| Compound | Symmetry | Theory | Bulk modulus K [GPa] |
|---|---|---|---|
| YSc8TeRh2S3 | F-43m | ML-GGA-PBEsol | 89 |
| BaSnPtS2O9 | P-1 | ML-r²SCAN | 35.8 |